Approximate values from a learned model for materials that may not exist (not first-principles results):

amorphous Si63Ca18Zr11B8 oxide / ML-r2SCAN+rVV10 (remark: a learned potential made the glass) / Young's modulus E: 66 GPa
α-iodic acid, at 300 K / ML-r2SCAN+rVV10 / phonon thermal conductivity of the isotopically pure crystal: 2.2 W/mK
Ta2O5(100) (B-type pentoxide type) covered by Zr(0001) / ML-r2SCAN+rVV10 (remark: this method failed a lab check) / interfacial work of separation: 3.0 J/m2
junction between ZnTe and CdSTe (Te content 37.5%), pseudomorphic on InAs(001) / ML-HSE06 + SOC (remark: this method failed a lab check) / CBM of CdS0.625Te0.375 relative to ZnTe: -1.2 eV
Rb4SnBi4Pb3O12 (P212121) / ML-DFT-r2SCAN / static dielectric constant κ: 12
amorphous La0.5Si0.35Al0.15O1.198N0.318 / an ML model of a learned potential / dens.: 4.8 g/cm^3
Li2CoFeAlS5 (P1) / ML-r2SCAN+rVV10 / effective mass of electrons: 6 m_0
Cd3TeS2 (Fdd2), In on Cd's site, in the growth that favours it most / ML-r2SCAN+rVV10 with HSE06 band edges (remark: further charges may be stable) / energy of defect formation with the Fermi level at the gap centre: -0.4 eV
amorphous Sr0.9Al0.1O0.525N0.35 / ML-r2SCAN+rVV10 (remark: a learned potential made the glass) / dens.: 4.1 g/cm^3
La2Mg2CoCuN5 (P4/mmm) / ML-DFT-r2SCAN / shear modulus of elasticity: 67 GPa
tetragonal CaIrSi2P(105) (I4mm, #107) / ML-DFT-r2SCAN / workfunction: 4.0 eV
monoclinic Rb4ThW4O16 (C2/c, #15), Th_Rb, in the growth that favours it most / ML-r2SCAN with HSE06 band edges (remark: further charges may be stable) / energy of defect formation with the Fermi level at the gap centre: 0.1 eV